Tl2PO3 in Pbca, neutral O vacancy, O-rich | ML-DFT (r2SCAN) | formation enthalpy 4.14 eV
SiS2 in P63/mmc, V_{S} (q = 0) defect, S-rich | ML-HSE06+D3 | formation enthalpy 2.18 eV
Pr2ScAlO6 in P21/c, neutral O vacancy, O-rich | ML-DFT (r2SCAN) | formation enthalpy 6.91 eV
Ac2CuGa3 in P6/mmm, neutral Cu vacancy, Cu-rich | ML-DFT (r2SCAN) | formation enthalpy 0.79 eV
Ca3Sc2Si3O12 garnet, V_{Ca} (q = 0) defect, Ca-rich | ML-DFT (r2SCAN) | formation enthalpy 10.81 eV
RhPt2SnBi2 in P-3m1, neutral Pt vacancy, Pt-rich | ML-r2SCAN+rVV10 | formation enthalpy 0.42 eV
Sc3O4 in Fd-3m, V_{Sc} (q = 0) defect, Sc-rich | ML-r2SCAN+U | formation enthalpy 1.20 eV
FeAs in Pnma, V_{Fe} (q = 0) defect, Fe-rich | ML-DFT (r2SCAN) | formation enthalpy 0.84 eV
LiTl2TaS4 in C2, V_{Li} (q = 0) defect, Li-rich | ML-r2SCAN+rVV10 | formation enthalpy 3.59 eV
SrLa2C6 in P21/c, V_{C} (q = 0) defect, C-rich | ML-DFT (r2SCAN) | formation enthalpy 1.17 eV
Ta3Au2C2 in R-3m, neutral C vacancy, C-rich | ML-DFT (r2SCAN) | formation enthalpy 1.98 eV
Nd2CuIn2P3 in P63/mmc, V_{In} (q = 0) defect, In-rich | ML-DFT (r2SCAN) | formation enthalpy 0.59 eV
RaSr3Ti4O12 in P4/mmm, neutral Sr vacancy, Sr-rich | ML-DFT (r2SCAN) | formation enthalpy 9.27 eV
Ni2Bi2O2Te3 in C2/m, neutral Ni vacancy, Ni-rich | ML-r2SCAN+rVV10 | formation enthalpy 0.94 eV
CaYIn4 in Pmmm, neutral Y vacancy, Y-rich | ML-DFT (r2SCAN) | formation enthalpy 2.11 eV
NaFe2GeN in Cmcm, V_{Na} (q = 0) defect, Na-rich | ML-DFT (r2SCAN) | formation enthalpy 1.53 eV